Rough figures, taken from calculations and perturbed at random.

The n-type SBH for Au$_3$Zn/GaN(0001) (remark: this method failed its lab check), according to approximate r²SCAN with HSE06 band edges, is 0.70 eV.
The n-type SBH obtained with approximate r²SCAN+rVV10 with HSE06 band edges for Pnma TiSi(210) on P-62m SrP(10-10) (remark: this method failed a lab check: a barrier's change between two metals on one substrate) is about -0.1 eV.
The approximate r²SCAN+rVV10 with HSE06 band edges value of the n-type SBH for the Sr$_2$TiO$_4$(001)/W(110) interface (remark: the interface didn't stay intact) is -0.1 eV.
According to approximate r²SCAN+rVV10 with HSE06 band edges, the n-type SBH for a cubic LaS(100) contact on trigonal BaMg$_2$P$_2$(10-11) (remark: this method failed a lab check: a barrier's change between two metals on one substrate) equals 0.19 eV.
The approximate r²SCAN with HSE06 band edges number for the n-type SBH of ScPd$_2$Ga/InGaP$_2$(001) (remark: this method failed its lab check) is 0.81 eV.
Note that the approximate r²SCAN+rVV10 with HSE06 band edges n-type SBH for Sn(100) on BeAl2O4(100) (olivine structure) is about 5.17 eV.
Entry for the CuAlO$_2$(01−12)/Ru(0001) interface: approximate r²SCAN+rVV10 with HSE06 band edges n-type SBH = about 2.2 eV.
The entry for an orthorhombic CoGe$_2$(110) contact on tetragonal PdSe(001) (remark: this method failed a lab check: a barrier's change between two metals on one substrate) records the approximate r²SCAN+rVV10 with HSE06 band edges n-type SBH as about -0.16 eV.
When a cubic Pd$_3$Sn(111) contact on hexagonal MoS$_2$(0001) (remark: this method failed a lab check: a barrier's change between two metals on one substrate) is treated with approximate r²SCAN+rVV10 with HSE06 band edges, the n-type SBH is 0.69 eV.
With the approximate r²SCAN+rVV10 with HSE06 band edges functional, the n-type SBH for a L12 CuAu$_3$(110) contact on mullite-type Bi$_2$Al$_4$O$_9$(010) (remark: this method failed a lab check: a barrier's change between two metals on one substrate) works out to about 1.00 eV.
For the n-type SBH of the LiTaO$_3$(11−20)/V(110) interface, approximate r²SCAN+rVV10 with HSE06 band edges yields 0.87 eV.
For a trigonal Ti$_6$O(0001) contact on hexagonal MoS$_2$(0001) (remark: this method failed a lab check: a barrier's change between two metals on one substrate), we find the approximate r²SCAN+rVV10 with HSE06 band edges n-type SBH to be about 0.97 eV.
At the approximate r²SCAN+rVV10 with HSE06 band edges level, the n-type SBH for a MAX-phase Zr$_2$InN(0001) contact on orthorhombic Zn$_2$SnO$_4$(010) [spinel (110)] (remark: this method failed a lab check: a barrier's change between two metals on one substrate) is about -0.03 eV.
What does approximate r²SCAN+rVV10 with HSE06 band edges give for the n-type SBH of a tetragonal Ta$_2$B(001) contact on cubic CrN(100) (remark: this method failed a lab check: a barrier's change between two metals on one substrate)? about -0.05 eV.
We consider YB$_2$/ZnSe(110) (remark: this method failed its lab check), for which the approximate r²SCAN with HSE06 band edges n-type SBH is 0.67 eV.
When a tetragonal WB(001) contact on hexagonal MoS$_2$(0001) (remark: this method failed a lab check: a barrier's change between two metals on one substrate) is treated with approximate r²SCAN+rVV10 with HSE06 band edges, the n-type SBH is about 0.4 eV.
